{"compound": "W27CrN26", "space_group": "Fm-3m", "method": "ML-r2SCANh", "magnetic moment [Bohr magnetons per atom]": 0.00}
{"compound": "SrGe2O5", "space_group": "P-1", "system": "Sr vacancy (VSr), optimal growth conditions for forming the defect", "method": "ML-r2SCAN with HSE06 band edges", "remark": "further charges may be stable", "formation energy in the +2 charge state with the Fermi level at the valence band maximum [eV]": 3.5}
{"compound": "ZrPoPb2SO9", "space_group": "P-1", "method": "ML-r²SCAN", "electronic contribution to the polarizability [Å³ per formula unit]": 25}
{"compound": "Sr2IrTi2", "space_group": "C2/m", "method": "ML-r²SCAN", "ρλ product along the best axis [×10⁻¹⁶ Ω m²]": 22}
{"compound": "ScCuSn4Pd8", "space_group": "R3m", "method": "ML-r²SCAN", "interband ε2 at 1 eV": 28}
{"compound": "C10H8IN", "space_group": "R3", "method": "ML-r2SCAN+rVV10 shifted to the HSE06 gap", "Abbe number (νd)": 16}
{"compound": "LiTlO2", "space_group": "I41/amd", "method": "ML-r²SCAN", "VB1–VB2 splitting [eV]": 0.01}
{"compound": "LaAu4Sn12", "space_group": "Im-3", "method": "ML-r²SCAN", "Young's modulus of elasticity [GPa]": 68}
{"compound": "ScZr8", "space_group": "P6/mmm", "method": "ML-r²SCAN", "predicted band gap in the presence of spin-orbit coupling [eV]": 0.0}
{"compound": "non-crystalline S26Sb21Se23Te30", "method": "ML-r2SCAN+rVV10", "remark": "a learned potential made the glass", "average nearest-neighbor bond length [Å]": 2.60}
{"compound": "Li6La4MgS10", "space_group": "P31m", "method": "ML-r2SCAN + SOC", "electronic band gap at the r2SCAN+SOC level [eV]": 2.6}
{"compound": "Rb2UO2(BO3)", "space_group": "Cmcm", "method": "ML-r2SCAN+U", "largest local spin moment inside an integration sphere [Bohr magnetons]": 0.9}